| crystal | symmetry | system | method | remark | result |
|---|---|---|---|---|---|
| ScPdSb(110) [F-43m] grown on ZnF2(110) [P4_2/mnm] | - | - | ML-r²SCAN+rVV10 with HSE06 band edges | - | hole barrier from the film into the substrate 5.39 eV |
| ZrN(100) [Fm-3m]/CdSnAs2(100) [I-42d] Schottky contact | - | - | ML-r²SCAN+rVV10 with HSE06 band edges | this method failed a lab check | barrier height ΦBn -0.20 eV |
| RhSn2/diamond(001) | - | - | ML-r²SCAN with HSE06 band edges | this method failed a lab check | barrier height ΦBn 4.57 eV |
| strontium hafnium oxide (Sr2Hf7O16) | R-3, No. 148 | (11-23) slab, from the bulk band edges | ML-r2SCAN | - | valence band maximum below the vacuum level 6.68 eV |